Properties predicted by machine learning:

formula & functional & unrelaxed separation energy per unit area [J/m^2] \\
\hline
PdBi$_{2}$/ML ZrNCl & ML-r2SCAN+rVV10 & 0.29 \\
monolayer ZrS3 on Nb2CS2 & ML-r2SCAN+rVV10 & 0.29 \\
monolayer antimonene on Re(0001) & ML-r2SCAN+rVV10 & 1.57 \\
Sb(01$\bar{1}$2)/ML ZrSe$_{2}$ & ML-r2SCAN+rVV10 & 0.36 \\
Pt$_{3}$Sn(111)/ML Bi$_{2}$Se$_{3}$ & ML-r2SCAN+rVV10 & 0.83 \\
Ir(111)/ML PdSe$_{2}$ & ML-r2SCAN+rVV10 & 2.70 \\
Au(100)/ML GaSe & ML-r2SCAN+rVV10 & 0.55 \\
Cu(100)/ML SnSe$_{2}$ & ML-r2SCAN+rVV10 & 3.07 \\
monolayer HfSe2 on Td-WTe2 & ML-r2SCAN+rVV10 & 0.25 \\
monolayer ZrS2 on Sb(01-12) & ML-r2SCAN+rVV10 & 0.37 \\
CoSi$_{2}$(110)/ML WSe$_{2}$ & ML-r2SCAN+rVV10 & 0.51 \\
TiC(100)/ML MoSSe (Se side down) & ML-r2SCAN+rVV10 & 0.45 \\
In(101)/ML phosphorene & ML-r2SCAN+rVV10 & 0.51 \\
Al(110)/ML WSSe (S side down) & ML-r2SCAN+rVV10 & 0.59 \\
Ga(010)/ML InSe & ML-r2SCAN+rVV10 & 0.41 \\
IrTe$_{2}$/ML GeS & ML-r2SCAN+rVV10 & 0.34 \\